At the ML-r²SCAN+rVV10 with HSE06 band edges level, the tetragonal NiF$_2$(101)/orthorhombic PdS$_2$(001) heterojunction shows a valence band offset ΔE$_v$ (positive if lower in the substrate) of -2.90 eV.